{"formula": "amorphous SiO2/HfO2 with an oxide layer of 75% Lu and 25% In", "xc": "ML-r²SCAN", "remark": "a learned potential made the glass; this method failed a lab check; the HfO2 is largely crystalline", "ΔVt [V]": -0.193}
{"formula": "a-SiO2/(Li,V)Ox/a-HfO2 (Li:V = 75:25 in the interlayer)", "xc": "ML-r²SCAN", "remark": "a learned potential made the glass; this method failed a lab check; the HfO2 is largely crystalline", "ΔVt [V]": -0.825}
{"formula": "amorphous SiO2/HfO2 with an oxide layer of 50% Ag and 50% Te", "xc": "ML-r²SCAN", "remark": "a learned potential made the glass; this method failed a lab check; the HfO2 is largely crystalline", "ΔVt [V]": -0.912}
{"formula": "a-SiO2/(Tl,Ca)Ox/a-HfO2 (Tl:Ca = 75:25 in the interlayer)", "xc": "ML-r²SCAN", "remark": "a learned potential made the glass; this method failed a lab check; the HfO2 is largely crystalline", "ΔVt [V]": -1.110}
{"formula": "a-SiO2/scandium oxide/a-HfO2 heterostructure with an interlayer cation sheet density of 3.6×10¹⁴ cm⁻²", "xc": "ML-r²SCAN", "remark": "a learned potential made the glass; this method failed a lab check; the HfO2 is largely crystalline", "ΔVt [V]": -0.118}
{"formula": "a-SiO2/cesium oxide/a-HfO2 heterostructure with an interlayer cation sheet density of 3.6×10¹⁴ cm⁻²", "xc": "ML-r²SCAN", "remark": "a learned potential made the glass; this method failed a lab check; the HfO2 is largely crystalline", "ΔVt [V]": -2.185}
{"formula": "a-SiO2/(Li,Th)Ox/a-HfO2 (Li:Th = 75:25 in the interlayer)", "xc": "ML-r²SCAN", "remark": "a learned potential made the glass; this method failed a lab check; the HfO2 is largely crystalline", "ΔVt [V]": -0.838}
{"formula": "a-SiO2/(Tb,Mg)Ox/a-HfO2 (Tb:Mg = 75:25 in the interlayer)", "xc": "ML-r²SCAN", "remark": "a learned potential made the glass; this method failed a lab check; the HfO2 is largely crystalline", "ΔVt [V]": -0.408}
{"formula": "amorphous SiO2/HfO2 with an oxide layer of 50% Ca and 50% Pb", "xc": "ML-r²SCAN", "remark": "a learned potential made the glass; this method failed a lab check; the HfO2 is largely crystalline", "ΔVt [V]": -0.888}
{"formula": "amorphous SiO2/HfO2 with an oxide layer of 75% Sr and 25% Pb", "xc": "ML-r²SCAN", "remark": "a learned potential made the glass; this method failed a lab check; the HfO2 is largely crystalline", "ΔVt [V]": -1.155}
{"formula": "a-SiO2/(B,Sr)Ox/a-HfO2 (B:Sr = 50:50 in the interlayer)", "xc": "ML-r²SCAN", "remark": "a learned potential made the glass; this method failed a lab check; the HfO2 is largely crystalline", "ΔVt [V]": -0.783}
{"formula": "a-SiO2/(U,Y)Ox/a-HfO2 (U:Y = 75:25 in the interlayer)", "xc": "ML-r²SCAN", "remark": "a learned potential made the glass; this method failed a lab check; the HfO2 is largely crystalline", "ΔVt [V]": -0.195}
{"formula": "a-SiO2/(Nd,W)Ox/a-HfO2 (Nd:W = 50:50 in the interlayer)", "xc": "ML-r²SCAN", "remark": "a learned potential made the glass; this method failed a lab check; the HfO2 is largely crystalline", "ΔVt [V]": -0.352}
{"formula": "a-SiO2/(Ta,Te)Ox/a-HfO2 (Ta:Te = 75:25 in the interlayer)", "xc": "ML-r²SCAN", "remark": "a learned potential made the glass; this method failed a lab check; the HfO2 is largely crystalline", "ΔVt [V]": -0.527}
{"formula": "a-SiO2/(Ce,Sc)Ox/a-HfO2 (Ce:Sc = 75:25 in the interlayer)", "xc": "ML-r²SCAN", "remark": "a learned potential made the glass; this method failed a lab check; the HfO2 is largely crystalline", "ΔVt [V]": -0.438}
{"formula": "amorphous SiO2/HfO2 with an oxide layer of 75% Po and 25% B", "xc": "ML-r²SCAN", "remark": "a learned potential made the glass; this method failed a lab check; the HfO2 is largely crystalline", "ΔVt [V]": -0.895}